Estimates for ideal, clean interfaces

estimated r2SCAN+rVV10 gives the cubic LuPd(110)/HfO2(010) (Pbca) interface (remark: this method failed a lab check: work of separation) a separation work of 1.95 J m-2. estimated r2SCAN+rVV10 predicts that the orthorhombic Pt2Ge3(100)/C15 PrMg2(110) interface has a separation work of 3 J m-2. estimated r2SCAN+rVV10 gives the hexagonal Hf(0001)/bcc Mo(110) interface a separation work of 4.8 J m-2. estimated r2SCAN+rVV10 predicts that P-3m1 Li2CeP2(0001) on R-3m Bi2Te2S(0001) has a separation work of 0.41 J m-2. estimated r2SCAN+rVV10 predicts that the cubic ZrC(100)/rhombohedral Ba2BiSbO6(11-20) interface (remark: this method failed a lab check: work of separation) has a separation work of 1.71 J m-2. estimated r2SCAN+rVV10 predicts that Pm-3m NbIr3(100) on F-43m InAs(100) (remark: this method failed a lab check: work of separation) has a separation work of 3.53 J m-2. estimated r2SCAN+rVV10 predicts that the MAX-phase Ti2AlN(0001)/monoclinic Te2O5(001) interface (remark: this method failed a lab check: work of separation) has a separation work of 3.98 J m-2. estimated r2SCAN+rVV10 predicts that the cubic Nb3Al2C(110)/fcc Pt(110) interface has a separation work of 5.51 J m-2. estimated r2SCAN+rVV10 gives the cubic SrPd2(100)/monoclinic CuAl(001) interface a separation work of 3.08 J m-2. estimated r2SCAN+rVV10 predicts that Fm-3m CaTe(100) on P-3m1 SnS2(0001) has a separation work of 0.32 J m-2. estimated r2SCAN+rVV10 gives P21/c Ba2Bi2O5(10-1) on R-3m RbNdSe2(0001) a separation work of 0.66 J m-2. estimated r2SCAN+rVV10 predicts that the cubic Ta3Al2C(100)/cubic NiMnSb(110) interface has a separation work of 3.04 J m-2.